Task: estimate the ML-r2SCAN result for KSbF4 in I4_1md.
Answer: hole density-of-states effective mass 5.8 m₀

Task: estimate the ML-r²SCAN+U result for Na4Sc3MoO8 in R-3m.
Answer: hole density-of-states effective mass 5.6 m₀